Estimates, from a fitted model

# ML-estimated elastic constant C11 [GPa]; ML-estimated melting point [K]; ML-estimated thermal conductivity κ [W/(m K)]; ML-estimated formation enthalpy [eV/atom]; ML-estimated Debye temperature [K]
CsRe3Ni3Se14 = 73 1126 1.79 -0.41 179
Sc2SO6 = 210 1749 6.8 -2.91 541
Gd2Ti2S7 = 120 1544 0.93 -1.85 323
Mn2.43Fe0.47Ca0.12Al1.98Si2.94Ge0.06O12 = 310 1684 4.13 -2.92 724
EuBrF = 90 1270 1.57 -3.34 221